These calculated values have been blurred a little, so none is exact

Formula  Symmetry  Case  Theory  Remark  Result
silicon  -  aluminum on the silicon site paired with a Bi_Si substitution  approximate HSE06  -  binding energy (positive if they attract) (Al_Si(-1) + Bi_Si(+1) → Al_Si–Bi_Si(0)) 0.59 eV
α-quartz SiO2  -  nearest-neighbor pair of Ge in place of one Si atom and C replacing an O atom  approximate HSE06  C_O–Ge_Si can rearrange into a lower defect  binding energy for C_O(-2) + Ge_Si(0) → C_O–Ge_Si(-2) 1.29 eV
wurtzite ZnO  -  substitutional Al on the Zn sublattice next to Mg substituting for Zn  approximate HSE06  -  neutral complex dissociation energy 0 eV
hexagonal La2O3  P-3m1  germanium substituting for lanthanum paired with substitutional zirconium on the lanthanum sublattice  approximate HSE06  -  binding energy (positive if they attract) (Ge_La(-3) + Zr_La(+1) → Ge_La–Zr_La(-2)) 0.59 eV
monoclinic ZrO2  -  La replacing a Zr atom paired with a H_i interstitial  approximate HSE06  -  binding energy evaluated at the conduction band's bottom 0.62 eV
wurtzite AlN  -  Sc on Al's site next to a vacancy of N  approximate HSE06  -  pair binding energy (Sc_Al(0) + v_N(-1) → Sc_Al–v_N(-1)) 1.59 eV
4H-SiC  -  F at a C site beside Be at a Si site  approximate HSE06  -  binding energy at E_F = the conduction band's bottom 2.1 eV
HfZrO4  Pc  nearest-neighbor pair of W at a Hf site and substitutional Ga on the Hf sublattice, an ordered alloy  approximate HSE06  some electrons of Ga_Hf–W_Hf(-4) may be the host's own; some electrons of W_Hf(-3) may be the host's own; a level of Ga_Hf–W_Hf may be missing  binding energy of the complex formed via Ga_Hf(-1) + W_Hf(-3) → Ga_Hf–W_Hf(-4) -0.04 eV
polar orthorhombic HfO2  -  F on O's site next to N on O's site  approximate HSE06  the host may rearrange around F_O–N_O(+6); F_O–N_O(+6) may not be converged; the host may rearrange around N_O(+5); N_O(+5) may not be converged  binding energy of the +6 complex -1.13 eV
Ge-I  -  Al replacing a Ge atom next to N on the Ge site  approximate HSE06  -  pair binding energy at total charge -2 0.62 eV
zinc-blende GaP  F-43m  Te atom occupying a P site next to a H_i interstitial  approximate HSE06  Te_P–H_i(+2) is lower with its parts further apart  binding energy for Te_P(+1) + H_i(+1) → Te_P–H_i(+2) -0.46 eV
rhombohedral LaAlO3  R-3c  N on O's site next to a vacancy of Al  approximate HSE06  the host may rearrange around N_O–v_Al(+4); the host may rearrange around v_Al(+1)  binding energy of the pair in charge state +4 7.15 eV